{"formula": "orthorhombic Au2AgSb", "sg": "Pmmm, No. 47", "xc": "ML-DFT (r2SCAN)", "E_form [eV atom⁻¹]": 0.0}
{"formula": "CdAlPTe", "sg": "R3m", "case": "Fe on Al's site", "xc": "an ML model of the study of a defect (r2SCAN+rVV10, against HSE06's band edges)", "remark": "further charges may be stable", "E_form (mid-gap Fermi level, growth conditions favoring the defect) [eV]": 1.1}
{"formula": "rhombohedral SrMg2Ir2Sn2", "sg": "R-3m, No. 166", "xc": "ML-hybrid DFT (HSE06)", "predicted band gap E_g [eV]": 0.0}
{"formula": "monoclinic BaAlTeO6", "sg": "C2, No. 5", "xc": "ML-hybrid DFT (HSE06)", "predicted band gap E_g [eV]": 1.2}
{"formula": "orthorhombic Mg3N2", "sg": "Pmma, No. 51", "xc": "ML-DFT (r2SCAN)", "hole effective mass [m₀]": 2.0}
{"formula": "YZnPO", "sg": "R-3m", "case": "Sb on Zn's site", "xc": "ML-r2SCAN with HSE06 band edges", "remark": "further charges may be stable", "acceptor level (0/−1) above E_v [eV]": 1.3}
{"formula": "rhombohedral Zr6CO12", "sg": "R-3, No. 148", "xc": "ML-DFT (r2SCAN)", "r2SCAN-BTE orientationally averaged lattice thermal conductivity at 300 K in the isotopically pure limit [W/(m K)]": 5}
{"formula": "orthorhombic Cs2LiTiF6", "sg": "Immm, No. 71", "xc": "ML-r2SCAN+U", "hole effective mass [m₀]": 38}